Machine-learning estimates, not calculations

At the ML-predicted DFT-HSE06 level, the N_i–F_i pair in alpha-SnO (P4/nmm) shows a binding energy (positive if they attract) (between neutral defects) of 1.23 eV.
At the ML-predicted DFT-HSE06 level, the Mo_B–Cl_As pair in cubic BAs (remark: shallow levels aren't counted) shows a transition level below conduction band (+2/+1) of 1.44 eV.
At the ML-estimated DFT-HSE06 level, interstitial H next to interstitial Na in α-Al2O3 (R-3c) (remark: shallow levels aren't counted) shows a transition level above valence band (+2/0) of 4.94 eV.
According to ML-estimated DFT-HSE06, Mg on Mo's site next to N on S's site in 2H-MoS2 (P63/mmc) (remark: shallow levels aren't counted) has a transition level above valence band (-2/-3) of 1.19 eV.
At the estimated DFT-HSE06 level, the Sc_Hf–Nb_Hf pair in o-HfO2 (Pca21) (remark: shallow levels aren't counted) shows a transition level above valence band (0/-1) of 4 eV.
At the ML-estimated DFT-HSE06 level, P migration by the interstitial mechanism in SiC (F-43m) (3C, charge 0) shows a migration barrier of 1.59 eV.
According to surrogate DFT-HSE06, the Mn_i–Vac_N pair in 2H-AlN has a binding energy (positive if they attract) (between neutral defects) of 2.18 eV.
According to surrogate DFT-HSE06, the Li_i–Re_Ga pair in hexagonal GaN (remark: shallow levels aren't counted) has a transition level above valence band (+1/0) of 2.42 eV.
At the ML-estimated DFT-r2SCAN level, the Sn–vacancy pair moving on the Si sublattice in Si (Fd-3m) (diamond-cubic, q = -2) shows a migration barrier of 1.54 eV.
According to ML-estimated DFT-r2SCAN, the P–vacancy pair moving on the Ti sublattice in TiSi2 (Fddd) (C54) has a migration barrier of 3.5 eV.
According to surrogate DFT-r2SCAN, interstitial Lu diffusion in WSe2 (P63/mmc) (bulk 2H, q = +3) has a migration barrier of 1.63 eV.
At the ML-predicted DFT-HSE06 level, Al on C's site next to Au on C's site in C (Fd-3m) shows a binding energy (positive if they attract) (Fermi level at the conduction band's bottom) of -0.55 eV.
At the surrogate DFT-r2SCAN level, interstitial S diffusion in ZnSe (F-43m) (zinc-blende, q = +1) shows a migration barrier of 0.71 eV.
At the estimated DFT-HSE06 level, the Si_Sr–Se_O pair in tetragonal TiSrO3 (I4/mcm) (remark: shallow levels aren't counted) shows a transition level above valence band (+4/+2) of 1.31 eV.
At the ML-estimated DFT-HSE06 level, the S_As–F_As pair in zincblende AlAs (F-43m) (remark: shallow levels aren't counted) shows a transition level above valence band (+3/+1) of 0.52 eV.
At the ML-predicted DFT-r2SCAN level, interstitial In diffusion in CaF2 (Fm-3m) (fluorite-type, q = +3) shows a migration barrier of 2.36 eV.
At the estimated DFT-HSE06 level, the Li_Zr–In_Zr pair in baddeleyite (ZrO2) shows a binding energy (positive if they attract) (In_Zr(0) + Li_Zr(+1) → In_Zr–Li_Zr(+1)) of 0.87 eV.
According to surrogate DFT-r2SCAN, the Nb–vacancy pair moving on the Mg sublattice in MgO (Fm-3m) (rock-salt, q = +1) has a migration barrier of 3.53 eV.
At the ML-predicted DFT-HSE06 level, the Fe_i–Ag_Ga pair in monoclinic Ga2O3 shows a binding energy (positive if they attract) (Fermi level at mid-gap) of 2.27 eV.
At the surrogate DFT-HSE06 level, Zn on In's site next to a vacancy of O in bixbyite In2O3 (Ia-3) shows a binding energy (positive if they attract) (Zn_In(-1) + v_O(+2) → Zn_In–v_O(+1)) of 1.44 eV.
According to estimated DFT-HSE06, the Sb_Hf–As_Hf pair in HfSiO4 (I41/amd) has a binding energy (positive if they attract) (between neutral defects) of 1.76 eV.
According to estimated DFT-HSE06, the Cr_i–N_Ge pair in diamond-cubic Ge (remark: shallow levels aren't counted) has a transition level above valence band (+1/0) of 0.37 eV.
At the ML-estimated DFT-r2SCAN level, Ni migration by the vacancy mechanism in Co (P63/mmc) (hcp, on Co's site, paired with a vacancy of Co) shows a migration barrier of 0.83 eV.
According to ML-DFT-HSE06, a defect pair of a vanadium interstitial and a C-for-Ti substitution in rutile (TiO2) has a binding energy (positive if they attract) (C_Ti(0) + vanadium_i(+1) → C_Ti–vanadium_i(+1)) of 1.34 eV.